Surrogate-model predictions for real and hypothetical materials:

Calculations on the point defect B_O in ScTiSbO₆ (Pnc2) with ML-r2SCAN with HSE06 band edges (remark: further charges may be stable) yield an E(0/+) - E_VBM of 3.34 eV. Calculations on the point defect I_S in Ti₂P₃S₁₃ (Cmc2₁) with ML-HSE06 (remark: further charges may be stable) yield an E(0/+) - E_VBM of 0.93 eV.